Estimated by a model fitted to DFT

surrogate HSE06 predicts that nitrogen at a sulfur site paired with an extra, interstitial cobalt atom in zinc-blende ZnS has a binding energy (Fermi level at mid-gap) of 0.94 eV.

surrogate HSE06 predicts that Sb occupying one Ti site next to the Re-on-Ti substitution in rutile TiO2 has an energy lowering upon pairing, Re_Ti(+3) + Sb_Ti(+1) → Re_Ti–Sb_Ti(+4) of -0.08 eV.

estimated HSE06 predicts that a nearest-neighbor pair of substitutional strontium on the lanthanum sublattice and molybdenum substituting for aluminum in rhombohedral LaAlO3 has a binding energy (positive if they attract) (Fermi level at the conduction band's bottom) of -0.06 eV.

ML-estimated HSE06 predicts that a nearest-neighbor pair of O on the N site and Al replacing a B atom in h-BN (P63/mmc) has a pair binding energy at total charge +1 of 1.15 eV.

ML-r2SCAN predicts that interstitially diffusing Ta in the +2 charge state in Si (diamond-cubic) has a hopping barrier for long-range diffusion of 2.33 eV.

surrogate HSE06 gives interstitial iron beside titanium on the silicon site in 4H-SiC a binding energy (Fermi level at the valence band's top) of 0.63 eV.

estimated HSE06 predicts that La substituting for Al next to an O atom occupying an Al site in α-Al2O3 (remark: shallow levels aren't counted) has a +1/0 level relative to the VBM of 3.03 eV.

ML-predicted HSE06 gives an interstitial Cu atom immediately neighbouring the As_Cd substitutional defect in zinc-blende CdTe a binding energy (positive if they attract) (As_Cd(-1) + Cu_i(+1) → As_Cd–Cu_i(0)) of 0.72 eV.

ML-predicted HSE06 predicts that the Ti_La-Mn_i pair in hexagonal La2O3 (P-3m1) has a binding energy (positive if they attract) (between neutral defects) of 0.87 eV.

surrogate HSE06 predicts that the 1NN complex of Ta on the Hf sublattice with one B atom in place of a host Hf atom in monoclinic HfO2 (remark: shallow levels aren't counted) has a transition level above valence band (+1/0) of 0.76 eV.

surrogate HSE06 gives the Ba_Zr-Ti_Zr complex in monoclinic ZrO2 (P21/c) (remark: shallow levels aren't counted) a transition level above valence band (0/-2) of 1.75 eV.

ML-HSE06 predicts that the 1NN complex of the S-on-O substitution with Sb at a site normally held by Ga in crystalline InGaZnO4, with Ga and Zn ordered in rows has a Fermi-level-dependent binding energy at mid-gap of 0.01 eV.